Within ML-r2SCAN+rVV10, Rb2NbVO6 (P-3m1) is found to have a mass per unit volume of 4.09 g/cm^3. PbBi$_{2}$Tc$_{2}$O$_{9}$ (Cmc2$_{1}$, no. 36) was studied in ML-r²SCAN, where its vibrational Helmholtz energy A$_{vib}$ at 200 K equals 42.9 meV/atom. Within ML-r²SCAN, La$_{4}$Ni$_{2}$Ga (Cmcm, no. 63) is found to have an Im ε$_{inter}$ at ħω = 0.5 eV of 82. Within ML-r²SCAN, Y$_{2}$Ca$_{15}$Zn$_{2}$ (R-3m, no. 166) is found to have a ρ$_{0}$ × λ of 35.3 ×10⁻¹⁶ Ω m². Pd3Pt2Cu (P4/mmm) was studied in ML-r²SCAN, where its negative ratio of transverse to axial strain equals 0.363. Within ML-r²SCAN, stannite-type Cu$_{2}$MnGeSe$_{4}$ (at 300 K) is found to have a phonon thermal conductivity κ$_{ph}$ in grains of size 100 nm of 2.39 W/(m·K). Pt vacancy in CaSc2PtO6 (Cmcm) was studied in ML-HSE06 (remark: further charges may be stable), where its donor ionization energy (+1/0) equals 3.18 eV. NaCa$_{8}$Bi$_{6}$ (R-3, no. 148) was studied in ML-r2SCAN+rVV10, where its negative ratio of transverse to axial strain equals 0.321.